In0.125Ga0.875As0.6875P0.3125/Si0.96875Ge0.03125 on ZnSe(001); ML-HSE06 + SOC (remark: this method failed a lab check); conduction band offset ΔEc (positive if lower in the first layer): -0.58 eV
Ge₀.₉₆₈₇₅Sn₀.₀₃₁₂₅/Al₀.₆₈₇₅Ga₀.₃₁₂₅As heterojunction on ZnSe(001); ML-HSE06 + SOC (remark: this method failed a lab check); conduction band offset ΔEc (positive if lower in the first layer): 0.21 eV